Machine-learning estimates, not calculations

[ML-predicted r2SCAN+rVV10] orthorhombic HfSi(110) on top of trigonal Sc2C(01-11): work of interfacial separation = 2.46 J m-2